Machine-learning estimates, not calculations

We ran ML-predicted HSE on S on O's site next to interstitial vanadium (V, which isn't a vacancy) in monoclinic HfO2 (space group P21/c) and found that its binding energy of the complex for Fermi level in the middle of the gap (> 0 is attractive) is 0.34 eV. When Br on Si's site next to C on Si's site in 4H-SiC (space group P63mc) is calculated with ML-predicted HSE (remark: shallow levels aren't counted), the donor ionization energy (0/+) is 0.94 eV. When Ba substituting for Al neighboring Zr substituting for Al (BaAl–ZrAl) in α-Al₂O₃ (space group R3̄c, rhombohedral) is calculated with ML-estimated HSE, the binding energy of the complex for Ba_Al′ + Zr_Al′ -> (Ba_Al-Zr_Al)′′ (> 0 is attractive) is 0.14 eV.